These calculated values have been blurred a little, so none is exact

4H-SiC (P63mc), nearest-neighbour pair of a single As atom replacing Si and a single F atom replacing C by approximate HSE06 => binding energy at E_F = mid-gap 0.9 eV